# ML estimates

| Compound | Space group | Functional | Remark | Result |
|---|---|---|---|---|
| Sc(0001) on SiO2(110) (rutile structure) | - | ML-r2SCAN+rVV10 with HSE06 band edges | - | φ_Bn 3.00 eV |
| a-(Ta2O5)0.351(SiO2)0.649 | - | ML-r2SCAN meta-GGA | a learned potential made the glass | ε_s 9.1 |
| Co34Ni34Fe12B20 metallic glass (at.%) | - | ML-r2SCAN meta-GGA | a learned potential made the glass; the modulus is about 15% above a fully relaxed glass's | Young modulus 156 GPa |
| Hf2ON2 (11-1) surface | C2/c | ML-r2SCAN meta-GGA | - | ionization potential 5.26 eV |